Surrogate-model predictions

According to ML-predicted HSE, the H-As pair (H_i–As_O) in monoclinic HfO2 has a binding energy (positive if they attract) (As_O(-1) + H_i(+1) → As_O–H_i(0)) of 0.95 eV.
According to surrogate HSE, the Si-B pair (Si_N–B_Ga) in wurtzite GaN (P63mc) has a binding energy (positive if they attract) (B_Ga(0) + Si_N(-1) → B_Ga–Si_N(-1)) of 1 eV.